compound  symmetry  system  method  remark  result
Ba3CuPtO6  No. 15  at 300 K  ML-r2SCAN  -  lattice thermal diffusivity 2.0 mm²/s
Ba3NiC4  C2/m  -  ML-r2SCAN  -  Debye temperature 222 K
Co2Ni5Rh5  Imm2  -  ML-r2SCAN  -  magnetisation 1.01 T
Sr4Ca18Sn6C4N  P-62m  -  ML-r2SCAN  -  reflectance (633 nm) 39 %
NaYbO2  No. 166  -  ML-r2SCAN  -  electron polaron mass 6 m_e
PdRh6Ge2  No. 189  -  ML-r2SCAN  -  elastic constant (C33) 284 GPa
Ge4BiP3  Pm-3m  -  ML-r²SCAN+rVV10  -  interband ε2 (2 eV) 32
LaSc2In5S12  No. 230  -  ML-r2SCAN  -  r2SCAN gap without the coupling 1.8 eV
Co2SiAlC  No. 123  -  ML-r2SCAN  -  log moment slope with log volume 2.2
ScB12/6H-SiC(0001) stack  -  -  ML-r²SCAN with HSE06 band edges  this method failed a lab check  hole barrier 1.9 eV
Ag5YF8  P1  -  ML-r2SCAN  -  highest polar longitudinal frequency 453 cm-1
Co7Sn8  No. 10  -  ML-r2SCAN  -  least unscreened plasma energy over polarisations 2.0 eV